ML estimates for possibly hypothetical materials (not simulated directly).

With ML-r2SCAN meta-GGA, we obtain for Co–Zr–Sc–B metallic glass (56 at.% Co, 24 at.% Zr, 5 at.% Sc and 15 at.% B) (remark: a learned potential made the glass) an energy of formation from the elements of -0.1 eV per atom. With ML-r2SCAN+rVV10 with HSE06 band edges, we obtain for the Ni(100)/1L α-In2Se3 (octahedral In down) junction (remark: this method failed a lab check) a Schottky barrier to the conduction band of 0.0 eV. Calculations on orthorhombic Ca3RhN3 in Cmcm with ML-HSE06 hybrid DFT yield an estimated band gap Eg of 0.4 eV. With ML-HSE06 hybrid DFT, we obtain for a gallium-on-tellurium antisite in orthorhombic ScGaTe3 in Pnma (remark: further charges may be stable) a transition level ε(0/-) measured from the VBM of 0.8 eV. Calculations on the VSe2/1L Bi2Te3 junction with ML-r2SCAN+rVV10 with HSE06 band edges (remark: this method failed a lab check) yield a Schottky barrier to the conduction band of 0.0 eV. Calculations on orthorhombic YCu2Zn5 in Immm with ML-r2SCAN, quasi-harmonic to first order yield an αV/3 at room temperature (r2SCAN) of 18 ppm/K. Calculations on the CaPdF6(01-12)/SnO2(100) interface, lattice match 3 with ML-r2SCAN+rVV10 (remark: this method failed a lab check) yield a work of separation W_sep of 0.7 J/m2. Calculations on amorphous Zr60Fe32Pd8 with ML-r2SCAN meta-GGA (remark: a learned potential made the glass; the modulus is about 15% above a fully relaxed glass's) yield an E-modulus of 73 GPa. Calculations on trigonal Ti6PtTe2 in P-3 with ML-r2SCAN meta-GGA yield an estimated band gap Eg of 0.0 eV. With ML-r2SCAN meta-GGA, we obtain for Sc3Pd12Al in P4/mmm an estimated band gap Eg of 0.0 eV. With ML-r2SCAN+rVV10 with HSE06 band edges, we obtain for Mo(110) on MoO3(100) (molybdite structure) a Schottky barrier to the conduction band of 0.3 eV. Calculations on orthorhombic ordered Ba0.5Sr1.5P4Pd3Rh in Pmmm with ML-r2SCAN meta-GGA yield a modulus of elasticity in shear of 48 GPa. With ML-r2SCAN+rVV10 with HSE06 band edges, we obtain for a substitutional phosphorus impurity at the selenium site in hexagonal Rb2Se2 in P-62m (remark: further charges may be stable) a transition level ε(0/-) measured from the VBM of 1.6 eV. Calculations on the GaAs0.0625Sb0.9375–Al0.1875Ga0.8125P0.0625Sb0.9375 heterointerface, pseudomorphic on InAs(110) with ML-HSE06+SOC (remark: this method failed a lab check) yield a barrier height for holes going from GaAs0.0625Sb0.9375 to Al0.1875Ga0.8125P0.0625Sb0.9375 of 0.1 eV. Calculations on In0.5Ga0.5P/InP on InP(001) with ML-HSE06+SOC (remark: this method failed a lab check) yield a barrier height for electrons going from In0.5Ga0.5P to InP of -0.2 eV. Calculations on cubic Li2Mg3Cl8 in P-43n with ML-r2SCAN+rVV10 yield an electron band mass of 0.4 m₀. Calculations on a-Si–As–Te (70 at.% Si, 13 at.% As and 17 at.% Te) with ML-r2SCAN with HSE06's shift (remark: a learned potential made the glass; this method failed a lab check) yield an estimated Tauc band gap of 1.1 eV. Calculations on monoclinic Np2Cr2C3 in C2/m with ML-r2SCAN meta-GGA yield a bulk modulus K of 137 GPa. With ML-r2SCAN with HSE06 band edges, we obtain for a MoNi4/AlP(001) Schottky contact (remark: this method failed a lab check) a Schottky barrier to the conduction band of 0.8 eV. With ML-r2SCAN+rVV10, we obtain for the Fe(110)–Ga-terminated 211 MAX-structured Ti2GaC(0001) interface (remark: this method failed a lab check) a work of separation W_sep of 3.9 J/m2. With ML-r2SCAN+rVV10, we obtain for amorphous niobium silicon oxide (Si/(Nb+Si) = 0.15) (remark: a learned potential made the glass) a mass per unit volume of 3.8 g/cc. Calculations on orthorhombic Ca3NiBi7(100) surface in Pnma with an ML model of the study of adsorption in HSE06+D4 (starting from r2SCAN's structures) yield a HSE06-D4 Ead of F of -1.6 eV. Calculations on a barium-on-selenium antisite in orthorhombic Ba2Al2Se5 in Pbca (Δμ at the growth limit of lowest defect ΔHf) with ML-r2SCAN with HSE06 band edges (remark: further charges may be stable) yield a midgap formation energy of 3.2 eV. With ML-RPBE, we obtain for the (010) surface of SrCo in Cmcm an energy of nitrogen adsorption with the revised Perdew–Burke–Ernzerhof (RPBE) functional of -0.5 eV.